Machine-learning estimates, not calculations

| crystal | functional | remark | ideal work of separation [J m⁻²] |
|---|---|---|---|
| TiSi2(111) (Fddd)/fcc Ag(110) | ML-r2SCAN+rVV10 | - | 1.9 |
| P6/mmm HfB2(11-20) on Immm Li2PdO2(011) | ML-r2SCAN+rVV10 | this method failed a lab check: work of separation | 1.5 |
| α-Pt2Si(100)/cubic KMgF3(100) | ML-r2SCAN+rVV10 | this method failed a lab check: work of separation | 0.5 |
| Im-3m Li(100) on Pmc21 ScAlN2(110) [wurtzite (10-10)] | ML-r2SCAN+rVV10 | this method failed a lab check: work of separation | 1.4 |
| B2 TiRe(100)/A15 Cr3Si(110) | ML-r2SCAN+rVV10 | - | 6.2 |
| WSi-ended W5Si3(110) (W5Si3 structure) with a Co(0001) overlayer | ML-r2SCAN+rVV10 | this method has passed no lab check, and failed one on pairs that react | 4.6 |
| Pnma PtSi(011) on Fm-3m Na2O(111) | ML-r2SCAN+rVV10 | this method failed a lab check: work of separation | 1.7 |
| Fm-3m Al(111) on Fm-3m NaCl(100) | ML-r2SCAN+rVV10 | this method failed a lab check: work of separation | 0.3 |